Within ML-r²SCAN, Y2Cu4BeAs3 (P-4m2) is found to have a formation energy of -0.62 eV per atom.
Within ML-r2SCAN+U, Y2Fe4O9 (Pbam) is found to have a formation energy of -2.45 eV per atom.
Mo2NiPt8 (C2/m) was studied in ML-r²SCAN, where its formation energy equals -0.21 eV per atom.
Sr3LaWN5 (P2/c) was studied in ML-r²SCAN, where its formation energy equals -1.19 eV per atom.